Machine-learning estimates, not calculations

{"formula": "SiGe, ordered as zinc blende (the real alloy is random)", "case": "In_Si-Se_Ge pair", "xc": "estimated HSE06", "remark": "shallow levels aren't counted", "transition level above valence band (0/-1) [eV]": 1.08}
{"formula": "alpha-Al2O3", "sg": "R-3c", "case": "substitutional Nb on the Al site next to Li on the Al sublattice", "xc": "ML-predicted HSE06", "remark": "shallow levels aren't counted", "ε(+2/+1) − E_V [eV]": 0.46}
{"formula": "tetragonal SrTiO3", "sg": "I4/mcm", "case": "Sn_Ti substitution next to a vacant O site", "xc": "estimated HSE06", "pair binding energy for a Fermi level at mid-gap [eV]": -0.05}
{"formula": "WSe2", "sg": "P63/mmc", "case": "Fe on interstitial sites [+1], bulk 2H", "xc": "ML-estimated r2SCAN", "migration energy [eV]": 0.88}
{"formula": "wurtzite ZnO", "case": "substitutional F on the O site paired with substitutional Ga on the O site at nearest-neighbour distance", "xc": "surrogate HSE06", "charge-conserving binding energy for F_O(+1) + Ga_O(+1) → F_O–Ga_O(+2) [eV]": -0.12}
{"formula": "wurtzite AlN", "case": "complex of Li occupying one Al site and one Mn atom in place of a host Al atom at nearest-neighbour separation", "xc": "surrogate HSE06", "binding energy of the +1 complex [eV]": 1.03}
{"formula": "monoclinic HfO2", "sg": "P21/c", "case": "Sc in place of one Hf atom next to a Mn interstitial", "xc": "ML-estimated HSE06", "remark": "shallow levels aren't counted", "transition level for +2/+1 relative to the VBM [eV]": 2.26}
{"formula": "ZB GaAs", "case": "Fe_i-Li_i pair", "xc": "estimated HSE06", "neutral-state association energy [eV]": 0.14}
{"formula": "zircon, ZrSiO4", "case": "Ca on the Si sublattice and a single P atom replacing Zr side by side", "xc": "estimated HSE06", "remark": "shallow levels aren't counted", "transition level for 0/-1 relative to the VBM [eV]": 1.69}
{"formula": "monoclinic ZrO2", "case": "Y-on-Zr substitution and Be on the Zr sublattice side by side", "xc": "surrogate HSE06", "remark": "shallow levels aren't counted", "+1/0 charge-state transition energy above the VBM [eV]": 0.71}
{"formula": "diamond cubic Si", "sg": "Fd-3m", "case": "S_Si-Ni_i pair", "xc": "ML-estimated HSE06", "remark": "shallow levels aren't counted", "+1/0 charge-state transition energy above the VBM [eV]": 0.68}
{"formula": "LiTaO3", "sg": "R3c", "case": "Pt_i with charge 0, rhombohedral", "xc": "ML-predicted HSE06", "long-range migration barrier [eV]": 1.27}